Predictions of a model fitted to DFT (not first-principles results).

Within ML-r2SCAN with HSE06 band edges, interstitial Sc in ScTh2N3Se in R3m (remark: further charges may be stable) is found to have an E(0/−1) - E_VBM of 2.2 eV.
Al0.75Ga0.25As/Al0.1875Ga0.8125As on GaAs0.9375Sb0.0625(001) was studied in ML-HSE06 + SOC (remark: this method failed a lab check), where its valence band discontinuity ΔEv (positive if higher in Al0.75Ga0.25As) equals -0.3 eV.
Within ML-DFT (r2SCAN), Ba3ZrO5 (barium zirconium oxide) in P4/mmm, tetragonal is found to have a formation enthalpy of -3.2 eV/atom.
amorphous Fe86P10B4 was studied in ML-DFT (r2SCAN) (remark: a learned potential made the glass), where its formation energy per atom equals 0.0 eV/atom.
ZrTa2N2 in P63/mmc was studied in ML-DFT (r2SCAN), where its formation enthalpy equals -1.3 eV/atom.
Si8BC6N in P21/m, monoclinic was studied in ML-r2SCAN, quasi-harmonic to first order, where its mean linear thermal expansion coefficient at 300 K from r2SCAN equals 3 ppm/°C.
Within ML-r2SCAN+rVV10 with HSE06 band edges, the tetragonal AgAlSe2(101)/orthorhombic SrGd2O4(001) heterojunction (remark: 4f levels left out) is found to have a valence band discontinuity ΔEv (positive if higher in AgAlSe2) of 1.4 eV.
Within ML-r2SCAN with HSE06 band edges, a VPd3 contact to SiGe(001) (remark: this method failed a lab check) is found to have an n-type Schottky barrier height of 0.8 eV.
MnPCl in C2/m, monoclinic was studied in ML-r2SCAN+rVV10, where its CBM effective mass equals 0.8 m_0.
Lu and Zn on each other's sites in LuZnGaO4 (lutetium zinc gallium oxide) in R3m, rhombohedral (charge: 0) was studied in ML-DFT (r2SCAN), where its antisite pair formation energy (nearby sites) equals 1.1 eV.
The (001) surface of Ba2SrB18 in P4/mmm was studied in ML-BEEF-vdW, on RPBE's structures, where its BEEF-vdW hydrogen adsorption energy E_ads equals -0.7 eV.
Within ML-r2SCAN+rVV10 with HSE06 band edges, the rhombohedral GeSb2Te4(0001)/cubic KTaO3(100) heterojunction is found to have a valence band discontinuity ΔEv (positive if higher in GeSb2Te4) of 1.6 eV.
Within ML-DFT (r2SCAN), the (11-20) facet of Pd6Si (palladium silicide) in R-3m, rhombohedral is found to have a specific surface energy of 1.5 J/m².
Within an ML model of a dielectric-dependent hybrid + SOC, the junction between β-Al1.25In0.25Ga0.5O3 and β-Al1.25In0.5Ga0.25O3, pseudomorphic on β-Al1.5Ga0.5O3(010) (remark: this method failed a lab check) is found to have a conduction band discontinuity ΔEc (positive if higher in β-Al1.25In0.5Ga0.25O3) of -0.4 eV.
monolayer MoS2 on TaS2 was studied in ML-r2SCAN+rVV10 with HSE06 band edges (remark: this method failed a lab check), where its n-type Schottky barrier height equals 1.7 eV.
AlBi2O6 (aluminum bismuth oxide) in P-31m, trigonal was studied in ML-DFT (r2SCAN), where its estimated band-gap energy equals 0.0 eV.
GaVF5 (gallium vanadium fluoride) in C2/c, monoclinic was studied in ML-r2SCAN+U, where its estimated band-gap energy equals 1.8 eV.
crystalline MoTiC2 on amorphous ZrO2 was studied in ML-DFT (r2SCAN) (remark: a learned potential made the glass; this method failed a lab check), where its Φm,eff equals 4.2 eV.
Li2Hf4Ta2N9 (lithium hafnium tantalum nitride) in C2/m, monoclinic was studied in ML-r2SCAN+rVV10, where its formation enthalpy equals -1.6 eV/atom.
Within ML-r2SCAN with hybrid band edges, a Hf0.7Ho0.3O1.85/GaN stack (remark: a learned potential made the glass; this method failed a lab check; 4f levels left out) is found to have a CBO (Hf0.7Ho0.3O1.85 relative to GaN) of 1.8 eV.
Mg3Au4Sn intermetallic in Im-3m, cubic was studied in ML-DFT (r2SCAN), where its formation enthalpy equals -0.4 eV/atom.
Si on In's site in In2O3 in Ia-3 was studied in an ML model of the study of a defect (r2SCAN, against HSE06's band edges, with one trapped carrier's self-interaction removed) (remark: further charges may be stable), where its defect formation energy at mid-gap under the most favorable growth conditions equals -0.6 eV.
Within ML-r2SCAN+rVV10 with HSE06 band edges, the cubic BaO(100)/orthorhombic Pb2OClF(010) heterojunction is found to have a valence band discontinuity ΔEv (positive if higher in BaO) of 2.5 eV.
a (100)-oriented GeSiS4 surface in I-4, tetragonal was studied in an ML model of the study of adsorption in HSE06 (starting from r2SCAN's structures), where its adsorption energy E_ads of C at the HSE06 level equals 4.2 eV.